Surrogate-model predictions

[estimated r²SCAN+rVV10] ThN(100) (Fm-3m) grown on TiSi2(111) (Fddd): separation work = 2.1 J m-2
[estimated r²SCAN+rVV10] R-3m PdCoO2(01-12) on I-42d ZnGeAs2(101) (remark: this method failed a lab check: work of separation): separation work = 0.8 J m-2
[estimated r²SCAN+rVV10] LiTl(110) (Pm-3m) grown on CaF2(111) (Fm-3m) (remark: this method failed a lab check: work of separation): separation work = 0.6 J m-2
[estimated r²SCAN+rVV10] Tc(0001) (P6_3/mmc) grown on CuGaS2(103) (I-42d) (remark: this method failed a lab check: work of separation): separation work = 2.4 J m-2
[estimated r²SCAN+rVV10] CuAl2(211) (I4/mcm) grown on CuBS2(101) (I-42d) (remark: this method failed a lab check: work of separation): separation work = 1.8 J m-2
[estimated r²SCAN+rVV10] Be(0001) (P6_3/mmc) grown on AlGaN2(110) (Pmc2_1) [wurtzite (10-10)] (remark: this method failed a lab check: work of separation): separation work = 2 J m-2
[estimated r²SCAN+rVV10] Cu(111) (Fm-3m) grown on Sr2Ge(100) (Pnma) (remark: this method failed a lab check: work of separation): separation work = 1.3 J m-2
[estimated r²SCAN+rVV10] CaAg(111) (Cmcm) grown on Hf(10-11) (P6_3/mmc): separation work = 2.2 J m-2
[estimated r²SCAN+rVV10] Na(110) on YF3(010) (β-YF3 structure) (remark: this method failed a lab check: a work of adhesion's change between two substrates): ideal work of separation (W_sep) = 0.4 J m-2
[estimated r²SCAN+rVV10] MgPSe3(0001) (R-3) grown on CdCl2(0001) (R-3m): separation work = 0.2 J m-2
[estimated r²SCAN+rVV10] CuAu(101) on Al-ended Ti2AlN(0001) (211 MAX structure) (remark: this method has passed no lab check, and failed one on pairs that react): ideal work of separation (W_sep) = 3.1 J m-2
[estimated r²SCAN+rVV10] BaCl2(001) (Pnma) grown on BaCu2S2(001) (Pnma): separation work = 0.6 J m-2
[estimated r²SCAN+rVV10] Cmcm ZrSi2(001) on P21/m In6S7(001) (remark: this method failed a lab check: work of separation): separation work = 1.2 J m-2
[estimated r²SCAN+rVV10] YNi2(100) (Fd-3m) grown on CrB(111) (Cmcm): separation work = 3.8 J m-2
[estimated r²SCAN+rVV10] Co(100) (Fm-3m) grown on TaN(11-20) (P-62m): separation work = 3.1 J m-2
[estimated r²SCAN+rVV10] Cd(0001) on In2O3(01−12) (corundum type) (remark: this method failed a lab check: a work of adhesion's change between two substrates): ideal work of separation (W_sep) = 1 J m-2